About these data: all values are estimated by a machine-learned model of the named method and are neither calculated nor measured. Some random noise has been added.

In the estimated HSE06 description of the Al-on-Te substitution and an adsorbed Ni atom in adjacent positions in the monolayer MoTe2 lattice, the binding energy (neutral pair relative to its separate neutral parts, positive if bound) is about 1.7 eV.
Modelling the nearest-neighbour pair of Sc on the Ga sublattice and Bi on the As sublattice in zinc-blende GaAs with estimated HSE06, one finds that the pair binding strength (energy by which the neutral pair lies below its separate neutral constituents) is 0.01 eV.
Based on estimated r2SCAN, the best-site segregation energy (interface minus semiconductor interior) for the S_Ge substitutional defect at the interface of TaC on Ge(110) (remark: an idealized interface) is estimated at -3.5 eV.
For interstitial Pd and one Zr atom in an interstitial position on neighbouring sites in silicon, estimated HSE06 gives the defect-pair binding energy (all species neutral, positive for attraction) as 1.42 eV.
At the estimated HSE06 level, the defect-pair binding energy (all species neutral, positive for attraction) for interstitial Ta immediately neighbouring F at a site normally held by Ge in germanium is about 2.71 eV.
With the estimated HSE06 functional, the neutral-state binding energy for a defect pair in θ-Al2O3 with Li at an interstitial site next to one Br atom in place of a host O atom works out to -0.4 eV.
For a system consisting of quartz-type GeO2 containing the Li-on-Ge substitution and the Au_i defect as nearest neighbours (remark: all defects neutral), the estimated HSE06 defect-defect binding energy is 4.3 eV.
For SiGe with interstitial Hf sitting right next to a single Co interstitial, the pairing energy (isolated neutral defects minus neutral pair, positive if bound) expected from estimated HSE06 is about 1.6 eV.
For reference, the estimated HSE06 binding energy (cost of moving the two defects far apart, all species neutral) for one Te atom in place of a host Ge atom paired with a substitutional W atom at nearest-neighbour distance in Ge is 1.92 eV.
If estimated HSE06 is used for the Mo_i defect directly beside a single N interstitial in zinc-blende GaSb, the resulting pair binding strength (energy by which the neutral pair lies below its separate neutral constituents) is about 2.3 eV.
The work of separation (relaxed, with the impurity staying on whichever surface gives the lower energy) obtained with estimated r2SCAN+rVV10 for delafossite-type PdCoO2(01-12) coated with Rh(001), with an amount of Si equivalent to 0.58 ML at the boundary (remark: this method has passed no lab check, and failed one on pairs that react) is 3.0 J/m².
The estimated HSE06 result for the binding energy (energy released when two neutral defects form a neutral pair) of one Ti atom in an interstitial position next to the Ni-on-Si substitution in Si is about 2.7 eV.
Modelling the C_Si substitutional defect at the interface between Ni3Si and SiGe(001) (remark: an idealized interface) with estimated r2SCAN, one finds that the interfacial segregation energy is -0.20 eV.
